These calculated values have been blurred a little, so none is exact.

For reference, the approximate r²SCAN with HSE06 band edges Schottky barrier height for holes for a MoSi₂ contact on Si(001), with Cl segregation (remark: this method failed its lab check) is 0.62 eV.
The approximate r²SCAN (Ansatz, unrelaxed) prediction for the energy change on segregation from the bulk of B substituting for Si in plane 3 (site 1, 4 Si neighbors) at the a-Ti₀.₅₀Si₀.₅₀/Si interface, sample 15 is -0.3 eV.
Within the approximate r²SCAN approximation, the Ea for diffusion for Re migration by the vacancy mechanism in Ni (Fm-3m, fcc, on Ni's site, paired with a vacancy of Ni) takes the value 3.3 eV.
Evaluating the valence band step from the substrate to the film for a CuBS₂(110)/rhombohedral MoS₂(0001) stack with approximate r²SCAN+rVV10 with HSE06 band edges gives -0.28 eV.
The approximate r²SCAN number for the conduction band step from Si to Si₀.₇₅Ge₀.₂₅ of the interface of Si₀.₇₅Ge₀.₂₅ grown on (110) silicon (remark: the alloy is an ordered stand-in) is about -0.19 eV.
Entry for a C atom occupying a N lattice site next to a Ti atom occupying a Si lattice site (C_N–Ti_Si) in beta-silicon nitride (P6₃/m): approximate HSE06 Eb (neutral defects, positive = bound) = about -0.79 eV.
Using approximate r²SCAN, we find that the change in the band offsets of Al₀.₂₅Ga₀.₇₅N relative to GaN for As in place of N at the interface of Al0.25Ga0.75N on GaN(0001) (2.85×10¹⁴ per cm²) is -0.20 eV.
The approximate r²SCAN number for the (-/2-) defect level above the top of the valence band of a vanadium atom occupying a Si lattice site next to the C self-interstitial in 4H-silicon carbide (P6₃mc) (remark: at or just beyond a band edge in HSE06) is about 3.16 eV.
What does approximate HSE06 give for the energy of segregation to the interface from within Si₀.₅Ge₀.₅ of Br as an interstitial at the interface of Si0.5Ge0.5 on Ge(001) (1.55×10¹⁴ per cm²) (remark: the alloy is an ordered stand-in)? about 0.0 eV.
Result for the In₀.₆₂₅Al₀.₃₇₅As₀.₃₁₂₅P₀.₆₈₇₅/InGaAs (31.25% In) interface grown on GaAs(001), approximate HSE06 + spin-orbit coupling level, valence band step from the second layer to the first layer: -0.49 eV.
Within approximate r²SCAN, the lowest calculated energy vs. the NN pair (charge -2, separation 4.6 Å) for a B atom occupying a Ge lattice site next to a Ga atom occupying a Si lattice site (B_Ge–Ga_Si) in zinc-blende SiGe (alloy in an ordered configuration) comes to -0.19 eV.
In approximate HSE06, the 3D migration energy barrier Em associated with H migration by the interstitial mechanism in MgO (Fm-3m, rock-salt, charge -1) is about 0.5 eV.
System: the Si₀.₅Ge₀.₅/Si(001) interface containing H interstitials (0.84×10¹⁴ atoms/cm²) (remark: the alloy is an ordered stand-in); functional: approximate r²SCAN; energy of segregation to the interface from within Si₀.₅Ge₀.₅: about -0.08 eV.
Within approximate r²SCAN, the work of adhesion Wad for rigid separation for crystalline NbN/Al₂O₃, interfacial oxygen 7 nm⁻² (remark: a learned potential made the glass) comes to about 3.3 J m⁻².
For an ErSi contact on α-Ga₂O₃(0001) (remark: this method failed its lab check; 4f levels left out), approximate r²SCAN with HSE06 band edges gives the Schottky barrier height for electrons as about -0.74 eV.
Note that the approximate r²SCAN energy of segregation to the interface from within GaN for O in place of N at the interface of In0.25Ga0.75N on GaN(0001) (2.85×10¹⁴ per cm²) is about -0.46 eV.
Note that the approximate HSE06 Eb ((In_Ga–V_As)′ formed from In_Ga× + V_As′, positive = bound) for an In atom occupying a Ga lattice site next to an As monovacancy (In_Ga–V_As) in ZB gallium arsenide (remark: v_As can rearrange into a lower defect) is 0.50 eV.
Note on Cu(111) on a Si(111) substrate (remark: this method failed a lab check: a barrier's change between two metals on one substrate): Schottky barrier height for electrons with approximate r²SCAN+rVV10 with HSE06 band edges is 0.99 eV.
